formula & symmetry & system & method & remark & result \\
\hline
WB2 on AlGaAs2(110) & - & - & ML-r2SCAN with HSE06 band edges & this method failed a lab check & φ_Bn 0.65 eV \\
AlAs0.0625P0.9375/In0.125Ga0.875As0.5P0.5 interface on a (001) GaAs0.6875P0.3125 substrate & - & - & ML-HSE06 + SOC & this method failed a lab check & conduction band offset (In0.125Ga0.875As0.5P0.5 relative to AlAs0.0625P0.9375) 0.52 eV \\
Hf2ScBaN4 & R-3m & (01-18) slab & ML-r²SCAN & - & surface energy per unit area 1.00 J m-2 \\
GaCoO3 & R-3 & - & ML-r2SCAN+U & - & enthalpy of formation -1.66 eV per atom \\